Estimates, from a fitted model

Columns: ML-estimated specific resistance [μΩ cm]; ML-estimated enthalpy of formation [eV/atom]; ML-estimated Debye characteristic temperature [K]; ML-estimated average atomic volume [Å³/atom]
Na5Sr3N 20, -0.23, 166, 38.3
DyPt2B2C 90, -0.63, 343, 12.73
CeFe2Sn2 [I4/mmm] 210, -0.34, 253, 20.6
LaBiN 150, -1.04, 170, 24.8
Co$_{1.15}$Fe$_{0.1}$Ge 100, -0.21, 413, 12.79
CaSn$_2$ 51, -0.51, 230, 29.1
Ta$_3$Bi 150, -0.01, 228, 19.10
YbGaAu 49, -0.74, 199, 20.5
Cs$_{0.9}$Na$_{0.1}$ 32, -0.07, 44.3, 103.9
YPt$_3$Si 80, -1.07, 256, 16.97
CuFe$_2$S$_4$ 695, -0.53, 341, 16.37
Er2In4FeGe2 57, -0.47, 232, 21.3
SrCoAsO 200, -1.60, 328, 17.61
La0.56Lu0.44As 170, -1.61, 280, 26.0
YTaNbHfMoC$_5$ 120, -0.68, 568, 12.10
AlP$_3$ 80, -0.39, 467, 17.25
PrSi$_{0.92}$Ge$_{0.08}$ [No. 62] 110, -0.84, 323, 24.2
Zn$_2$Pt$_4$O 44, -0.62, 239, 13.87
Eu$_{11}$Si$_9$Pd$_4$ [No. 65] 250, -0.82, 238, 24.8
GdAgSn [P-62m] 78, -0.60, 251, 23.8
Ti$_7$Mn$_3$Co$_8$ 72, -0.35, 417, 13.17
BaGaCu [No. 194] 78, -0.31, 187, 26.6
Na$_5$Ba$_3$C 71, -0.06, 129, 42.3
KCa$_{0.55}$Eu$_{0.45}$Fe$_4$As$_4$ 340, -0.49, 255, 19.07